Surrogate-model predictions

Formula & Functional & Remark & Ideal work of separation (W_sep) [J m⁻²] \\
\hline
Pm-3m SrHg(100) on C2/c NdB3O6(10-1) & estimated r2SCAN+rVV10 & this method failed a lab check: work of separation & 1.06 \\